{"compound": "CeRuSi3", "space_group": "I4mm", "method": "ML-r²SCAN, quasi-harmonic to first order", "αV/3 at 300 K (r2SCAN) [ppm/°C]": 8.7}
{"compound": "Rh2SbAs", "space_group": "Amm2", "method": "ML-hybrid DFT (HSE06)", "estimated electronic band gap [eV]": 0.00}
{"compound": "amorphous iron-tantalum-boron (76 at.% Fe, 11 at.% Ta and 13 at.% B)", "method": "ML-DFT (r2SCAN)", "remark": "a learned potential made the glass; the modulus is about 15% above a fully relaxed glass's", "Young's modulus (Y) [GPa]": 160}
{"compound": "Bi2PdSe3", "space_group": "Pnma", "system": "(101) surface", "method": "ML-r²SCAN+rVV10", "ionization potential (IP) [eV]": 4.80}
{"compound": "BiLa3O6", "space_group": "#148", "system": "Li_i", "method": "an ML model of the study of a defect (r²SCAN, against HSE06's band edges)", "remark": "further charges may be stable", "defect formation energy at mid-gap under the most favorable growth conditions [eV]": 1.32}
{"compound": "Cu4Mg9Na2S12", "space_group": "#194", "method": "ML-DFT (r2SCAN)", "electron band mass [m0]": 0.41}
{"compound": "PtLa3Te2", "space_group": "#139", "method": "ML-r²SCAN+rVV10", "plasma energy [eV]": 2.72}
{"compound": "Pd2In3Se3S4", "space_group": "#69", "method": "ML-hybrid DFT (HSE06)", "estimated electronic band gap [eV]": 0.00}
{"compound": "melt-quenched amorphous Al-Ta-La-Si-O (cation ratio Al:Ta:La:Si = 53:25:13:9)", "method": "ML-DFT (r2SCAN)", "remark": "a learned potential made the glass", "estimated electronic band gap taking tail states into account [eV]": 4.01}
{"compound": "KAlTe3 (0001)", "space_group": "#162", "system": "from the bulk band edges", "method": "ML-r²SCAN+rVV10", "ionization potential (IP) [eV]": 4.53}
{"compound": "amorphous Sn67In20Si7Al6 oxide", "method": "ML-r²SCAN+rVV10", "remark": "a learned potential made the glass", "energy of formation [eV per atom]": -1.90}
{"compound": "RhAuAl", "space_group": "P-62m", "system": "(11-21) surface", "method": "ML-DFT (r2SCAN)", "surface energy σ [J/m^2]": 1.46}
{"compound": "Pb(001)/Ta-terminated tungsten carbide-structured TaN(0001) stack", "method": "ML-r²SCAN+rVV10", "remark": "this method failed a lab check", "separation work [J/m^2]": 2.75}
{"compound": "La2Y3ScCu6O12", "space_group": "P-3m1", "method": "ML-DFT (r2SCAN)", "ε(0)": 12.3}
{"compound": "Ba3Bi2", "space_group": "I-42d", "method": "ML-r²SCAN+rVV10", "effective mass of holes [m0]": 0.59}
{"compound": "C13H10N4S", "space_group": "#160", "method": "ML-r²SCAN+rVV10", "G-modulus [GPa]": 5.0}
{"compound": "PdAgCuK5F12", "space_group": "#14", "method": "ML-hybrid DFT (HSE06)", "estimated electronic band gap [eV]": 2.11}
{"compound": "CaB2O4(101)/AgI(100) junction", "method": "ML-r²SCAN+rVV10 with HSE06 band edges", "valence band offset (CaB2O4 relative to AgI) [eV]": -2.67}
{"compound": "Cu2NiP", "space_group": "#160", "system": "neutral V_P, P-rich", "method": "ML-r²SCAN+rVV10", "defect formation energy [eV]": 1.51}
{"compound": "BaBiO4B", "space_group": "#12", "method": "ML-hybrid DFT (HSE06)", "estimated electronic band gap [eV]": 4.41}
{"compound": "Al2PdIrCo2Y2", "space_group": "#12", "method": "ML-DFT (r2SCAN)", "G-modulus [GPa]": 51}
{"compound": "Ga5Mn6O", "space_group": "#167", "method": "ML-DFT (r2SCAN)", "bulk modulus B0 [GPa]": 88}
{"compound": "MgKHF2 (001)", "space_group": "#10", "system": "from the bulk band edges", "method": "ML-hybrid DFT (HSE06)", "ionization potential (IP) [eV]": 5.66}
{"compound": "FeV2Mn3SrO13", "space_group": "#99", "method": "ML-hybrid DFT (HSE06)", "estimated electronic band gap [eV]": 1.55}